Estimates, from a fitted model

ML-estimated T_m [K]
intermetallic TaCo: 2042
K3NdAl2Br12: 685
RuSn: 1770
CsBi$_2$Rh$_3$S$_3$ (cesium bismuth rhodium sulfide): 1293
Ni3Rh: 1692
N$_{40}$Y$_{42}$: 3151
Bi$_2$Rh$_3$O$_2$ (bismuth rhodium oxide): 1320
intermetallic YbFe (Pm$\bar{3}$m): 1134
Lu2Si2Se7: 1431
Dy$_{26}$Mn$_8$Si$_9$ (dysprosium manganese silicide): 1464
Na$_8$PbO$_6$ (sodium lead oxide) (R$\bar{3}$): 1224
CaFe$_2$O$_8$Si$_2$: 1515
Rb2HfCl6: 1057
LuHO$_2$: 1680
Sn$_4$O$_5$ (tin oxide): 1144
Rb2SeBr6: 875
ordered Ba$_{0.6}$Sr$_{0.4}$I$_2$: 919
CuAlGe (copper aluminum germanide): 930
O6SbTl9: 766
InAgHgTe$_3$ (indium silver mercury telluride): 937
PtBr2: 677
intermetallic MnSn$_3$: 796
Dy$_3$Ni$_6$As$_5$ (dysprosium nickel arsenide): 1690
intermetallic Be$_{12}$Re: 1903
CrH$_2$O$_4$: 474
PrBO3: 1829
Cs2Sn2HgCl8: 584